Estimates, from a fitted model

Columns: ML-estimated formation enthalpy [eV/atom]; ML-estimated highest Γ-point phonon frequency [cm^-1]; ML-estimated bulk modulus [GPa]; ML-estimated hardness [gigapascals]
NbAl0.4Cu1.6 -0.18 381 170 9.3
Ag8SnTe6 -0.17 182 41.6 0.85
KLuO2 -3.08 495 91 4.63
CdN2 (#136) 0.29 1704 66 3.36
GdCoO3 -2.59 669 177 11.2
Fe59Pt41 -0.19 261 197 3.60
Mg2AsHSe5 -0.65 1109 27.8 1.87
CdAg2Br4 -0.76 167 19.3 0.428